Q: What does ML-r2SCAN meta-GGA give for MnPt₁₂In₃ (No. 123)?
A: The plasma frequency is 4.21 eV.

Q: What does ML-HSE06+SOC give for the Si₀.₆₈₇₅Ge₀.₃₁₂₅/Si₀.₈₁₂₅Ge₀.₁₈₇₅ heterojunction, coherently strained to (110)-oriented Si₀.₂₅Ge₀.₇₅ (remark: this method failed a lab check)?
A: The hole barrier from the first layer into the second is 0.07 eV.